{"compound": "SrCa4Y4Se9", "space_group": "Imm2", "method": "ML-r2SCAN+rVV10", "net magnetic moment [μB/atom]": 0.000}
{"compound": "ThFe2V2", "space_group": "I4/mmm", "method": "ML-DFT-r2SCAN", "size of the spin polarisation at Fermi level [%]": 1.0}
{"compound": "Y2Pt4AuGa3", "space_group": "P-4m2", "method": "ML-DFT-r2SCAN", "interband ε2 (1.25 eV)": 29.1}
{"compound": "CaBiO(PO4)", "space_group": "P-1", "method": "ML-DFT-r2SCAN", "highest phonon frequency [cm-1]": 1116}
{"compound": "Li12Mg3Si4", "space_group": "C222", "method": "ML-DFT-r2SCAN", "Debye temperature [K]": 636}
{"compound": "Ba2MgTe3O12", "space_group": "R-3m", "method": "ML-DFT-r2SCAN", "r2SCAN gap without the coupling [eV]": 2.50}
{"compound": "SrTiTeO5", "space_group": "C2/c", "method": "ML-DFT-r2SCAN", "cohesive energy [eV/atom]": 5.35}
{"compound": "Zr5N9", "space_group": "P1", "method": "ML-r2SCAN+U and HSE06", "largest longitudinal e [C/m²]": 1.54}
{"compound": "Ra2IBrCl2", "space_group": "P4mm", "method": "ML-r2SCAN shifted to the HSE06 gap with spin–orbit coupling", "direct absorption at 589 nm [per μm]": 0.0}
{"compound": "Ba2MgSi2O7", "space_group": "P-421m", "method": "ML-DFT-r2SCAN", "vibrational free energy (100 K) [meV/atom]": 75.5}
{"compound": "Pb2HfO6", "space_group": "Pmma", "method": "ML-r2SCAN+rVV10", "Debye temperature [K]": 351}
{"compound": "La2Sn6In", "space_group": "P-3m1", "method": "ML-DFT-r2SCAN", "volume [Å³/atom]": 28.3}
{"compound": "K2BiMoO4(PO4)", "space_group": "Ibca", "method": "ML-r2SCAN shifted to the HSE06 gap", "refractive index at 589 nm": 1.87}
{"compound": "ZnGe3O7", "space_group": "R-3", "system": "absolute temperature 300 K", "method": "ML-r2SCAN+U", "heat capacity weighted anharmonic linewidth percent of frequency": 1.52}
{"compound": "Mg7Sn2Sb2", "space_group": "R-3m", "method": "ML-r2SCAN+rVV10", "transverse sound speed [km/s]": 2.79}
{"compound": "BaLaF5", "space_group": "C2/c", "method": "ML-r2SCAN+U", "predicted least direct gap [eV]": 7.42}
{"compound": "Sc3WO6", "space_group": "R3", "method": "ML-r2SCAN+U", "predicted least direct gap [eV]": 2.69}
{"compound": "Ca5LaPd6", "space_group": "Cmmm", "method": "ML-DFT-r2SCAN", "lowest plasmon [eV]": 10.0}
{"compound": "MgSnSbAs", "space_group": "I2_12_12_1", "system": "absolute temperature 300 K", "method": "ML-r2SCAN+rVV10", "lattice thermal conductivity in 100 nm grains [W/(m K)]": 3.23}
{"compound": "BiRuTe", "space_group": "P2_1/c", "method": "ML-r2SCAN+rVV10", "cohesive energy [eV/atom]": 4.07}
{"compound": "ZnNiSbS3", "space_group": "P2_12_12_1", "method": "ML-DFT-r2SCAN", "distance to the next valence band [eV]": 0.001}
{"compound": "KFeOsO6", "space_group": "P312", "method": "ML-r2SCAN+U shifted to the HSE06 gap", "birefringence at long wavelengths": 0.33}
{"compound": "NiGa2Cl4", "space_group": "P2/m", "system": "(100) surface, from the bulk band edges", "method": "ML-DFT-HSE06", "electron affinity [eV]": 4.02}
{"compound": "Be21Po5Te16", "space_group": "R-3m", "system": "(0001) face", "method": "ML-r2SCAN+rVV10", "filled surface states above valence top [eV]": 0.238}